Estimates for ideal, clean interfaces

{"formula": "Fm-3m Co2MnSn(111) on P-4m2 AlGaAs2(100) [zincblende (110)]", "xc": "ML-estimated r2SCAN+rVV10", "remark": "this method failed a lab check: work of separation", "ideal work of separation (W_sep) [J/m^2]": 2.79}